rhombohedral Ca4Co2In [R-3m, No. 166] by ML-HSE06+D3 -> enthalpy of formation -0.03 eV/atom
monoclinic Cs2HPO4·2H2O [P21/c, No. 14] by ML-DFT-r2SCAN -> enthalpy of formation -1.71 eV/atom